crystal, space group, theory, remark, result
RbCaSbSi6, P312, ML-r2SCAN+rVV10 shifted to the HSE06 gap, -, static index of refraction (electronic only) 3.29
tetragonal ZnPdRhHf, "I-4m2, no. 119", ML-DFT-r2SCAN, -, mean atomic volume 15.3 Å³/atom
Nb4SnC2Te, P-6m2, ML-DFT-r2SCAN, -, lightness in the CIE L*a*b* color space 77.1
CaCd2PbO4, P-1, ML-r2SCAN shifted to the HSE06 gap, -, ideal PCE at 0.5 μm absorber thickness (direct transitions only) 5.0 %
NiAl(110) bonded to β-gallia-type Al2O3(100), -, ML-r2SCAN+rVV10, this method failed a lab check, Wad (capped at 2γ_metal) 0.455 J/m2
PbNb2O6, Pnma, ML-DFT-r2SCAN, -, normal-incidence reflectance below the band gap 0.167
trigonal Na3Se20, "P-3, no. 147", ML-DFT-r2SCAN, -, mean atomic volume 28.6 Å³/atom
Te2Pd8Pt, C2/m, ML-DFT-r2SCAN, -, imaginary part of the interband dielectric function at 1.5 eV 29.6
BaCdSe2, Cmcm, ML-r2SCAN+rVV10 shifted to the HSE06 gap, -, index of refraction for c-polarized light (589 nm) 2.67
orthorhombic La40In6GePd2, "F222, no. 22", ML-DFT-r2SCAN, -, intensity reflection coefficient at 650 nm 67.3 %
BaPtIrO6, P-31c, ML-DFT-r2SCAN, -, energy separation to the next valence band of the same spin 0.000 eV
rhombohedral Na3CO3F, "R-3c, no. 167", ML-r2SCAN shifted to the HSE06 gap, -, ideal PCE at 0.5 μm absorber thickness (direct transitions only) 0.0 %